Surrogate-model predictions

Q: What does ML-r2SCAN+rVV10 give for I4/mmm Pt2Si(112) on Pnma SrSnO3(001) (remark: this method failed a lab check: work of separation)?
A: The work of separation is 1.81 J/m².

Q: What does ML-r2SCAN+rVV10 give for cubic CuBr (110)/cubic GaP (100)?
A: The work of separation is 0.63 J/m².

Q: What does ML-r2SCAN+rVV10 give for hexagonal Zr (0001)/tetragonal Ca<sub>4</sub>Bi<sub>2</sub>O (001) (remark: this method failed a lab check: work of separation)?
A: The work of separation is 1.35 J/m².

Q: What does ML-r2SCAN+rVV10 give for cubic Cr (110)/rhombohedral CdCN<sub>2</sub> (01-12) (remark: this method failed a lab check: work of separation)?
A: The work of separation is 2.07 J/m².